# Surrogate-model predictions for known or invented materials (not simulated directly)

According to ML-r²SCAN+rVV10, the calcium scandium oxide CaSc2O4 [Pnma] (remark: without LO-TO splitting) has a maximum zone-center phonon frequency (no LO-TO splitting) of 690 cm⁻¹.